The numbers that follow are not calculations or measurements: all are machine-learned estimates of what the specified method would give. Some random noise has been added.

Entry for Bi(0001) on CoSi2(110) (fluorite type) with 7.5 C atoms per square nanometre between them (remark: this method has passed no lab check, and failed one on pairs that react): ML-predicted r2SCAN+rVV10 work of separation (relaxed, with the impurity staying on whichever surface gives the lower energy) = about 0.4 J/m2.
For an overlayer of Al3Sc(111) on TiSi2(111) (C54 structure) with H at an areal density of 10.4 nm^-2 at the buried interface (remark: not checked against measurements), we find the ML-predicted r²SCAN interfacial work of separation to be about 0.9 J/m2.
The ML-predicted r²SCAN interfacial dopant segregation energy for one Cl atom in an interstitial position at the junction of LaZn5 and Ge(001) (remark: an idealized interface) is -3.1 eV.
Evaluating the E_b (neutral defects, energy released on pairing) for a vacancy of O next to W on Al's site in theta-Al2O3 (C2/m) with ML-predicted HSE gives 1.0 eV.
If you need the relaxed work of separation (cost per unit area of detaching the film, with the impurity on the more favourable face) for Cr(110) deposited over C at an areal density of 2.3 nm^-2 on VSi-terminated V3Si(001) (A15 type) (remark: not checked against measurements), ML-predicted r²SCAN gives 4.78 J/m2.
Within the ML-predicted r2SCAN+rVV10 approximation, the relaxed work of separation (impurity left on the energetically preferred surface) for Sb(0001) on Sr-terminated SrMoO3(001) (cubic perovskite type) with Mn at 10.4 atoms per nm² where the two meet (remark: this method has passed no lab check, and failed one on pairs that react) takes the value about 1.13 J/m2.
For the La5Si3 (relaxed from COD 1531377)/Si(001) interface with the Ag_i defect (remark: an idealized interface), the segregation energy (dopant energy at the best interface site minus that inside the semiconductor) at the ML-predicted r²SCAN level of theory is -2.3 eV.
Evaluating the relaxed separation work (lower of the values for leaving the impurity on the film or on the substrate) for the W(110)/SiO2(0001) (quartz structure) junction incorporating 7.3e14 S atoms per square centimetre (remark: not checked against measurements) with ML-predicted r²SCAN gives 0.0 J/m2.
The ML-predicted HSE result for the E_bind for neutral defects (positive = bound) of the Ge-Na pair (Ge(Zr)–Na(Zr)) in monoclinic zirconium(IV) oxide is 0.0 eV.
What does ML-predicted r²SCAN give for the segregation energy of the Pd (fcc)/SiGe(110) interface with the Ta_i defect (remark: an idealized interface)? -3.6 eV.
Using ML-predicted HSE, we find that the binding energy (energy released on pairing) for neutral pair from neutral constituents for Se_{Si}–W_{Si} in elemental silicon is about 1.7 eV.
Property: binding energy (positive if they attract) (between neutral defects); system: substitutional Se on the O site paired with Ta at an interstitial site (Se_O–Taᵢ) in ceria (CeO₂); ML-predicted HSE value: -0.26 eV.
Result for a film of Cr(110) on NbN(001) (rock salt type) with N at 0.40 monolayer coverage at the interface (remark: this method has passed no lab check, and failed one on pairs that react), ML-predicted r2SCAN+rVV10 level, relaxed interfacial work of separation: about 2.3 J/m2.
The table lists the ML-predicted r²SCAN segregation energy for a single Sb atom replacing Si at the amorphous SiO2/Si(001) interface (remark: an idealized interface; a learned potential made the glass) as -0.13 eV.
Evaluating the complex binding energy (energy cost of separating the pair) for neutral pair from neutral constituents for a Cr interstitial neighboring a Ti interstitial (Cr_i–Ti_i) in HZO (HfZrO4) (No. 7, modeled as an ordered alloy) with ML-predicted HSE gives about 1.00 eV.
Result for the Li/Ge(110) interface with a single H interstitial (remark: an idealized interface), ML-predicted r²SCAN level, interface segregation energy: -1.4 eV.
Within ML-predicted HSE, the binding energy Eb for neutral defects (isolated defects minus complex) for the S self-interstitial adjacent to a S-site vacancy (S_i–V_S) in 2H-WS2 (P63/mmc) comes to 4.41 eV.
With the ML-predicted r²SCAN functional, the interfacial dopant segregation energy for the Zr_i defect at the interface of Si(111) with an overlayer of Er (remark: an idealized interface) works out to about -1.0 eV.
